{"formula": "GeMn₆Te₁₀", "sg": "P1̄", "xc": "ML-r2SCAN+rVV10", "remark": "without LO-TO splitting", "highest Γ-point phonon frequency [cm⁻¹]": 200}
{"formula": "Dy5SiS5", "sg": "C2/m", "xc": "ML-r2SCAN+rVV10", "remark": "without LO-TO splitting", "highest Γ-point phonon frequency [cm⁻¹]": 331}
{"formula": "CoKNi₂O₄", "sg": "C2", "xc": "ML-r²SCAN", "remark": "without LO-TO splitting", "highest Γ-point phonon frequency [cm⁻¹]": 602}
{"formula": "Mg₂Sb₄SiSn", "sg": "P1̄", "xc": "ML-r2SCAN+rVV10", "remark": "without LO-TO splitting", "highest Γ-point phonon frequency [cm⁻¹]": 348}
{"formula": "CdCeO₈P₂", "sg": "I4̄m2", "xc": "ML-r²SCAN", "remark": "without LO-TO splitting", "highest Γ-point phonon frequency [cm⁻¹]": 1072}
{"formula": "ClIO₃", "sg": "P2₁2₁2₁", "xc": "ML-r2SCAN+rVV10", "remark": "without LO-TO splitting", "highest Γ-point phonon frequency [cm⁻¹]": 919}
{"formula": "MgI2", "sg": "R-3m", "xc": "ML-r2SCAN+rVV10", "remark": "without LO-TO splitting", "highest Γ-point phonon frequency [cm⁻¹]": 257}
{"formula": "Cr₈Cs₃Mo₄O₂₇Os₃", "sg": "P2₁/c", "xc": "ML-r2SCAN+U", "remark": "without LO-TO splitting", "highest Γ-point phonon frequency [cm⁻¹]": 773}
{"formula": "Cu₃SiTe", "sg": "P2/c", "xc": "ML-r²SCAN", "remark": "without LO-TO splitting", "highest Γ-point phonon frequency [cm⁻¹]": 396}
{"formula": "BaH₈C₁₄SeBr₂", "sg": "P3m1", "xc": "ML-r2SCAN+rVV10", "remark": "without LO-TO splitting", "highest Γ-point phonon frequency [cm⁻¹]": 2747}
{"formula": "SrV₂O₆ (strontium metavanadate)", "sg": "C2/m", "xc": "ML-r²SCAN", "remark": "without LO-TO splitting", "highest Γ-point phonon frequency [cm⁻¹]": 968}
{"formula": "C₃₆H₃₄O₄", "sg": "P1̄", "xc": "ML-r2SCAN+rVV10", "remark": "without LO-TO splitting", "highest Γ-point phonon frequency [cm⁻¹]": 3214}
{"formula": "Co₂GeTeTi₂", "sg": "I4̄2d", "xc": "ML-r²SCAN", "remark": "without LO-TO splitting", "highest Γ-point phonon frequency [cm⁻¹]": 308}
{"formula": "BaMn3S4", "sg": "P213", "xc": "ML-r²SCAN", "remark": "without LO-TO splitting", "highest Γ-point phonon frequency [cm⁻¹]": 342}
{"formula": "Ba₃IrO₆", "sg": "C2/m", "xc": "ML-PBEsol+U", "remark": "without LO-TO splitting", "highest Γ-point phonon frequency [cm⁻¹]": 715}
{"formula": "As₂FeO₈V", "sg": "P2₁/m", "xc": "ML-r²SCAN", "remark": "without LO-TO splitting", "highest Γ-point phonon frequency [cm⁻¹]": 943}
{"formula": "Y4Ni3O8", "sg": "C2/m", "xc": "ML-r2SCAN+U", "remark": "without LO-TO splitting", "highest Γ-point phonon frequency [cm⁻¹]": 606}
{"formula": "Ag₄CuF₆", "sg": "Aea2", "xc": "ML-r²SCAN", "remark": "without LO-TO splitting", "highest Γ-point phonon frequency [cm⁻¹]": 452}
{"formula": "Rh6CrO12", "sg": "R-3", "xc": "ML-r²SCAN", "remark": "without LO-TO splitting", "highest Γ-point phonon frequency [cm⁻¹]": 671}
{"formula": "NiO₆Sc₂Ti", "sg": "R3", "xc": "ML-r2SCAN+U", "remark": "without LO-TO splitting", "highest Γ-point phonon frequency [cm⁻¹]": 692}
{"formula": "C₉Cu₈Ni₄Se₉Te₆", "sg": "P1", "xc": "ML-r²SCAN", "remark": "without LO-TO splitting", "highest Γ-point phonon frequency [cm⁻¹]": 1387}
{"formula": "GeO₁₂Sr₂Ta₂W", "sg": "P3", "xc": "ML-HSE06", "remark": "without LO-TO splitting", "highest Γ-point phonon frequency [cm⁻¹]": 870}
{"formula": "Cl₃F₂₆Sb₃Sc₂Si", "sg": "Pc", "xc": "ML-r2SCAN+rVV10", "remark": "without LO-TO splitting", "highest Γ-point phonon frequency [cm⁻¹]": 852}
{"formula": "C13H9N3O6S2", "sg": "P-1", "xc": "ML-r²SCAN", "remark": "without LO-TO splitting", "highest Γ-point phonon frequency [cm⁻¹]": 3156}